These calculated values have been blurred a little, so none is exact.

The table lists the approximate HSE06 + SOC electron Schottky barrier shift ΔφBn for interstitial B in the amorphous film of an a-Ti0.33(Si,Ge)0.67/Si0.5Ge0.5 contact (site 2, coordinated by 1 Ti, sample 4) as 0.0 eV.
Evaluating the energy barrier for three-dimensional migration for Ag migration by the interstitial mechanism in SrTiO3 (I4/mcm, tetragonal, charge +1) with approximate hybrid DFT (HSE06) gives 1.2 eV.
If you need the EF − Ev at the interface for the interface between Zn and GaN(0001) (remark: this method failed its lab check), approximate r2SCAN with HSE06 band edges gives 2.44 eV.
The approximate r2SCAN+rVV10 with HSE06 band edges valence band offset (film relative to the substrate) for the rhombohedral Sr3P2O8(01-12)/cubic TaRuSb(110) interface is about -4.3 eV.
For the EF − Ev at the interface for Pm-3m Ni3Ge(100) on I-42m Cu2CdGeSe4(001) (remark: this method failed a lab check: a barrier's change between two metals on one substrate), the approximate r2SCAN+rVV10 with HSE06 band edges value is about 0.6 eV.
